Estimates from a network trained on simulations for real and hypothetical materials:

## TiAuIn (P-4m2)
ML-r²SCAN results
highest electromechanical coupling constant K² (thickness mode): 0.18 %

## Al5GaP5N (F-43m)
ML-r2SCAN+rVV10 and r2SCAN results
highest electromechanical coupling constant K² (thickness mode): 0.09 %

## orthorhombic ordered Hg0.5Mg0.5Te (Pmc21, orthorhombic)
ML-r2SCAN+rVV10 and r2SCAN results
highest electromechanical coupling constant K² (thickness mode): 0.44 %

## orthorhombic In5As3Se3 (Pmm2, orthorhombic)
ML-r2SCAN+rVV10 and r2SCAN results
highest electromechanical coupling constant K² (thickness mode): 0.81 %